Values estimated by a neural network:

KTaV<sub>2</sub>O<sub>8</sub> (Cc) was studied in ML-r²SCAN, where its hole effective mass m<sub>p</sub>* equals 4.9 mₑ.